Estimated by a model fitted to DFT

beta-Si3N4, (Be(Si)–O(N)) defect complex
functional: estimated hybrid DFT (HSE06)
remark: shallow levels aren't counted
(-/3-) thermodynamic transition level above the valence band edge: 5.64 eV

baddeleyite-type HfO2, (Ca(Hf)–Fe(i)) defect complex
functional: estimated hybrid DFT (HSE06)
association energy (isolated defects minus complex) for Ca(Hf)^- + Fe(i)^3+ ⇌ (Ca(Hf)-Fe(i))^2+: 2.36 eV

diamond (C), (S(C)–Cu(i)) defect complex
functional: surrogate hybrid DFT (HSE06)
association energy (isolated defects minus complex) for Fermi energy at the conduction band edge: 2.47 eV

MgO, (Y(Mg)–Ni(i)) defect complex
functional: ML-estimated hybrid DFT (HSE06)
association energy (isolated defects minus complex) for Y(Mg)^+ + Ni(i)^0 ⇌ (Y(Mg)-Ni(i))^+: 0.19 eV